None of the values below was calculated or measured; each is a machine-learned estimate of what the named method would yield. Some random noise has been added.

Within the ML-HSE approximation, the stepwise interstitial binding energy for one niobium atom in an interstitial position attached to a monovacancy with four Bi substituted in its first shell in diamond-cubic Ge (Fd-3m, cubic) (remark: all defects neutral) takes the value 0.50 eV.
[ML-HSE] The interstitial trapping energy for the Cr_i defect attached to a vacancy with two Be on neighbouring lattice sites in diamond cubic elemental silicon (remark: all defects neutral) is about 2.00 eV.
When an extra nickel atom between lattice sites held at a cluster of four Al substituted next to a vacancy in diamond-cubic Ge (Fd-3m) is treated with ML-HSE, the capture energy (drop in energy on adding one neutral interstitial to the neutral cluster) is about 2.0 eV.
The entry for an interstitial titanium atom held at the As4V cluster in diamond-cubic Ge (Fd-3m) records the ML-HSE trapping energy (energy released when the neutral cluster binds one more neutral interstitial) as 2.1 eV.
At the ML-HSE level, the complex binding energy (energy released on pairing) for neutral defects for Zr on Si's site next to interstitial N in zinc-blende SiGe (F-43m, an ordered alloy) is 2.2 eV.
Result for the iron–aluminum complex (Fe_i–Al_i) in zinc blende SiGe (an ordered alloy), ML-HSE level, complex binding energy for neutral pair from neutral constituents (positive if bound): 1.6 eV.
In this work, the binding energy (positive if they attract) (between neutral defects) for a substitutional gold impurity neighboring a substitutional chlorine impurity in diamond-cubic germanium (No. 227) at the ML-HSE level is about 1.76 eV.
For reference, the ML-HSE binding energy Eb for neutral defects (positive if bound) for fluorine incorporated on the germanium sublattice next to cobalt in an interstitial position in zincblende Si0.5Ge0.5 (an ordered alloy) is 2.8 eV.
Within the ML-HSE approximation, the binding energy for neutral pair from neutral constituents (positive means attraction) for a substitutional yttrium atom complexed with a substitutional molybdenum atom in Si takes the value 2.6 eV.
ML-HSE puts the binding energy (neutral pair from neutral constituents, > 0 is attractive) for Ru on Si's site next to interstitial Sc in diamond cubic Si (Fd-3m) at 1.8 eV.
For the H_i–Zr_Ge pair in α-germanium, we find the ML-HSE binding energy for neutral defects (positive if bound) to be 1.7 eV.
System: Mg_Si–O_i in zinc-blende GeSi (ordered mixed crystal); functional: ML-HSE; binding energy (positive if they attract) (between neutral defects): 0.74 eV.
In this work, the binding energy (positive if they attract) (between neutral defects) for Hf on Si's site next to In on Ge's site in zinc-blende SiGe (F-43m, an ordered alloy) at the ML-HSE level is -0.27 eV.
Method: ML-HSE; property: pairing energy (neutral defects, energy released on pairing); structure: the complex formed by substitutional rhenium and an interstitial scandium atom in diamond cubic silicon (Fd3̄m); value: 1.38 eV.
If ML-HSE is used for the As_Ge-Be_Ge associate in zinc-blende Si₀.₅Ge₀.₅ (F-43m, an ordered alloy), the resulting binding energy (positive if they attract) (between neutral defects) is 1.73 eV.
For a system consisting of the CTe2V cluster in Ge (germanium), the ML-HSE total binding energy (energy released on assembling the neutral cluster from isolated neutral defects) is 5.2 eV.
What does ML-HSE give for the pair binding energy (neutral defects, isolated defects minus complex) of Ca on Si's site next to O on Si's site in zinc-blende SiGe (F-43m, an ordered alloy)? about 2.7 eV.
